MgRh [Pmma, orthorhombic], (101) surface; ML-DFT (r2SCAN); workfunction 3.92 eV
Y4Co18NiOs [Imm2, orthorhombic]; ML-DFT (r2SCAN); ΔHf -0.08 eV per atom
CaMnRh [Cmme, orthorhombic]; ML-DFT (r2SCAN); bare plasma frequency ωpl 2.69 eV
Lu3ZnBi5O15 [Ibam, orthorhombic], Al interstitial (Al_i); an ML model of the study of a defect (r²SCAN, against HSE06's band edges) (remark: further charges may be stable); ΔEf of the defect at midgap under optimal growth conditions for its formation 2.69 eV
1L-WSSe (S side down)/Zr(10-10) interface; ML-r²SCAN+rVV10; unrelaxed work of separation W_sep 2.92 J/m2
La4Cr2O9 [P-3c1, trigonal], (01-12) surface; ML-DFT (r2SCAN); ionization potential (IP) 3.36 eV
amorphous Ti44Zr34La22 oxide; ML-r²SCAN with HSE06's shift (remark: a learned potential made the glass; this method failed a lab check); predicted E_Tauc 4.39 eV
Mn2Hf3MoN3 [Cmme, orthorhombic], (001) surface; ML-RPBE; Ead of H using RPBE -0.29 eV